Estimates, from a fitted model

# ML-estimated static dielectric constant ε(0)
FeSeO$_{4}$: 10.8
TaHfInO$_{6}$ (space group Pnma): 26.0
SmIrO3: 14.3
PbZr$_{2}$SrO$_{6}$: 67
CuPO5H3 (space group P-1): 6.0
CrRbSbS$_{6}$: 10.6
Cs$_{2}$WCl$_{4.3}$O$_{1.7}$: 6.2
Mn$_{8}$O$_{10}$F$_{3}$: 13.3
SrLiAsO$_{4}$: 9.1
MgRuLa$_{2}$O$_{6}$: 21.6
CaSnGeO5: 14.6
Ba$_{2}$IN: 21.7
RuMgLi$_{2}$O$_{4}$: 15.3
BiTiTaO6: 106
CaZrTi$_{3}$O$_{9}$: 49.2
Na$_{0.75}$Li$_{0.25}$LaO$_{2}$ (space group I4$_{1}$/amd): 24.6
ErBeO3: 16.1
PCl5: 4.28
Co$_{3}$BNO$_{7}$: 8.0
AuCsSe$_{2}$O$_{8}$ (space group P2$_{1}$/c): 6.3
NbSmSr$_{2}$O$_{6}$: 30.4
CaO$_{3}$Se: 9.1
Ba1.5Sr0.5YbNbCe0.018O6.04: 34.6
FeYS$_{3}$: 18.3